amorphous Si45Y43Al6Sc6 oxide
functional: an ML model of a learned potential
density (d): 3.76 g/cm3

Cu2HgSiTe2Se2 [C2], As on Te's site
functional: ML-r²SCAN+rVV10 with HSE06 band edges
remark: further charges may be stable
acceptor level (0/-) above E_v: 0.03 eV